rhombohedral KErS$_2$ (10$\bar{1}$4)/zinc-blende BSb (110) heterojunction
functional: ML-r2SCAN+rVV10 with HSE06 band edges
remark: 4f levels left out
E$_v$(KErS$_2$) - E$_v$(BSb): -1.61 eV

cubic HfO$_2$ (111)/rhombohedral SrCN$_2$ (01$\bar{1}$2) heterojunction
functional: ML-r2SCAN+rVV10 with HSE06 band edges
E$_v$(HfO$_2$) - E$_v$(SrCN$_2$): -1.08 eV

hexagonal GaN (11$\bar{2}$0)/cubic Cu$_3$NbS$_4$ (110) heterojunction
functional: ML-r2SCAN+rVV10 with HSE06 band edges
E$_v$(GaN) - E$_v$(Cu$_3$NbS$_4$): -0.60 eV

orthorhombic BaB$_2$Se$_6$ (001)/trigonal GaAsO$_4$ (0001) heterojunction
functional: ML-r2SCAN+rVV10 with HSE06 band edges
E$_v$(BaB$_2$Se$_6$) - E$_v$(GaAsO$_4$): 2.81 eV

tetragonal Ga$_2$AsP (001) [zincblende (100)]/tetragonal BiOF (001) heterojunction
functional: ML-r2SCAN+rVV10 with HSE06 band edges
E$_v$(Ga$_2$AsP) - E$_v$(BiOF): 3.62 eV

tetragonal Ba$_2$HfS$_4$ (001)/hexagonal WS$_2$ (0001) heterojunction, lattice match 2
functional: ML-r2SCAN+rVV10 with HSE06 band edges
E$_v$(Ba$_2$HfS$_4$) - E$_v$(WS$_2$): 0.25 eV

monoclinic Zn$_3$Mo$_2$O$_9$ (10$\bar{2}$)/hexagonal CdSe (10$\bar{1}$0) heterojunction
functional: ML-r2SCAN+rVV10 with HSE06 band edges
E$_v$(Zn$_3$Mo$_2$O$_9$) - E$_v$(CdSe): -1.56 eV

rock-salt LiF (100)/rhombohedral YI$_3$ (0001) heterojunction
functional: ML-r2SCAN+rVV10 with HSE06 band edges
E$_v$(LiF) - E$_v$(YI$_3$): -2.76 eV

rock-salt LiF (100)/cubic MgS (100) heterojunction
functional: ML-r2SCAN+rVV10 with HSE06 band edges
E$_v$(LiF) - E$_v$(MgS): -5.05 eV

C-type Lu$_2$O$_3$ (100)/monoclinic Pb$_2$O$_3$ (10$\bar{1}$) heterojunction
functional: ML-r2SCAN+rVV10 with HSE06 band edges
E$_v$(Lu$_2$O$_3$) - E$_v$(Pb$_2$O$_3$): -0.58 eV

P-4m2 AlGaAs2(100) [zincblende (110)] on Pnma BaCO3(001)
functional: ML-r2SCAN+rVV10 with HSE06 band edges
E$_v$(AlGaAs$_2$) - E$_v$(BaCO$_3$): 2.40 eV

orthorhombic Zn$_2$SnO$_4$ (001) [spinel (100)]/cubic CaS (100) heterojunction, lattice match 2
functional: ML-r2SCAN+rVV10 with HSE06 band edges
E$_v$(Zn$_2$SnO$_4$) - E$_v$(CaS): -1.26 eV